KSn2I4Br(001) slab (P21/c) by ML-DFT (r2SCAN) -> IP 6.11 eV
Mg3Nb6O11 (P-3m1), Cl substituting for O, under the most favorable growth conditions for the defect by ML-r2SCAN with HSE06 band edges (remark: further charges may be stable) -> E_form (EF at midgap) 1.30 eV
Ag2AuZr2 (P-1) by ML-DFT (r2SCAN) -> intraband plasma frequency 2.93 eV
ZrCu5 on AlAs(001) by ML-r2SCAN with HSE06 band edges (remark: this method failed a lab check) -> n-type barrier height 0.72 eV
TaBO4 (I41/amd) by ML-DFT (r2SCAN) -> average lattice thermal conductivity κL at room temperature without isotope scattering (Boltzmann transport equation, r2SCAN) 44 W/mK
Ba2W(CN)8 (I4/mcm), neutral W vacancy, W-rich by ML-DFT (r2SCAN) -> formation enthalpy 5.17 eV
Sc3FeSiPd (R3m) by ML-DFT-PBEsol -> estimated band gap 0.00 eV
junction between La0.5Bi0.5Lu0.5Y0.5O3 and BaZrxSn1−xO3 (x = 0.5), coherently strained to (001)-oriented BaZrO3 by an ML model of a dielectric-dependent hybrid + SOC (remark: this method failed a lab check) -> conduction-band offset (second layer minus the first layer) 1.17 eV
Sr4CdO5 (I4/m), In substituting for Cd by ML-r2SCAN with HSE06 band edges (remark: further charges may be stable) -> (1+/0) defect level above the top of the valence band 3.52 eV
hexagonal CdS(10-10)/tetragonal InGaAs2(100) [zincblende (110)] stack by ML-r2SCAN+rVV10 (remark: this method failed a lab check) -> ideal work of separation (W_sep) 0.62 J m-2
NbGe2Se8 (P-1), O substituting for Se by ML-r2SCAN+rVV10 with HSE06 band edges (remark: further charges may be stable) -> (0/1-) defect level above the top of the valence band 0.93 eV
CdInGaTeSe3 (P1) by ML-r2SCAN+rVV10 -> bulk modulus K 34.8 GPa